Surrogate-model predictions for possibly hypothetical materials (not simulated directly).

Within ML-r²SCAN+rVV10 with HSE06 band edges, a bismuth self-interstitial (Bi_i) in Bi2 Ca2 Sr1 (P-3m1, no. 164) (remark: further charges may be stable) is found to have a (1+/0) CTL above the VBM of 0.62 eV.

Within ML-r²SCAN, Co1 Ir1 Sn2 W2 (Pm, no. 6) is found to have an electron effective mass m* of 0.42 m_0.

Within ML-r²SCAN, crystalline Cu3MoC4/amorphous HfO2, interfacial oxygen 2 nm⁻² (remark: a learned potential made the glass; this method failed a lab check) is found to have an effective workfunction Φ_eff of 4.24 eV.

Within an ML model of the study of adsorption in HSE06 (starting from r²SCAN's structures), the (101) surface of LaPdIn (Pnma) is found to have a HSE06 adsorption energy of S of -2.61 eV.

Within ML-r²SCAN, Mn in Al at 400 K is found to have a Gibbs free energy of grain boundary segregation of -0.10 eV.

Li on Mg's site in La2MgZnTe5 (Cmc21) was studied in ML-r²SCAN+rVV10 with HSE06 band edges (remark: further charges may be stable), where its (0/1-) CTL above the VBM equals 0.00 eV.

Within ML-r²SCAN+rVV10, a-Al62Se24W14 (remark: a learned potential made the glass) is found to have an E-modulus of 84 GPa.

InAs/Al0.0625Ga0.9375P0.6875Sb0.3125 on GaAs0.7P0.3(110) was studied in ML-HSE06 + SOC (remark: this method failed a lab check), where its conduction band step from InAs to Al0.0625Ga0.9375P0.6875Sb0.3125 equals 0.90 eV.

Within ML-HSE06 + SOC, InP/InAs0.1875P0.8125 on InAs(001) (remark: this method failed a lab check) is found to have a conduction band step from InP to InAs0.1875P0.8125 of -0.08 eV.

RuO2 on top of GaN(000-1) was studied in ML-r²SCAN with HSE06 band edges (remark: this method failed a lab check), where its electron barrier height equals 1.79 eV.

N_i diffusion in antiperovskite Co3PdN (path: the easiest) was studied in ML-r²SCAN on a learned potential's paths, where its migration barrier equals 1.59 eV.

Cl2 Mg2 O2 (P-3m1, no. 164) was studied in ML-HSE06, where its estimated energy gap equals 5.14 eV.

Within ML-r²SCAN+rVV10, a dilute Au impurity in Bi (elemental bismuth) (R-3m, no. 166) is found to have an impurity solution energy relative to its pure element of 0.82 eV.

The (10-12) surface of AlSn (P6/mmm) was studied in ML-RPBE, where its RPBE adsorption energy of C equals 3.07 eV.

Within ML-r²SCAN+rVV10, Be1 Ca1 Te2 (R3m, no. 160) is found to have an estimated energy gap of 1.32 eV.

Within ML-r²SCAN, In1 O3 Rb3 (C2221, no. 20) is found to have a high-frequency dielectric constant of 3.15.